Q: What does ML-r2SCAN+rVV10 give for KInP (space group C2/m, #12)?
A: The hole effective mass m_p* is 0.81 m_e.

Q: What does ML-HSE06+SOC give for Ge/Si0.5625Ge0.4375 on Si0.875Ge0.125(001) (remark: this method failed a lab check)?
A: The valence band lineup (Ge measured from Si0.5625Ge0.4375) is 0.61 eV.

Q: What does ML-r2SCAN+rVV10 give for LaGeS3(0001) (space group R-3, #148)?
A: The IP is 6.58 eV.

Q: What does ML-r2SCAN give for PdCo6 (space group Cmcm, #63)?
A: The orientation-averaged linear expansion coefficient α(300 K) is 12.0 ppm/K.

Task: estimate the ML-r2SCAN+rVV10 with HSE06 band edges result for BiO2(100) (C2/c) on a BeTe(110) (F-43m) substrate.
Answer: valence band lineup (BiO2 measured from BeTe) -1.29 eV

Task: estimate the ML-r2SCAN+U result for Cs2CrO4 (space group C2/m).
Answer: shear modulus 10.1 GPa

Q: What does ML-r2SCAN+U give for BaMnSnO4 (space group R-3)?
A: The bulk modulus is 89 GPa.

Task: estimate the ML-r2SCAN result for Fr4Hg3F10 (space group I4/mmm).
Answer: electron effective mass m* 0.48 m_e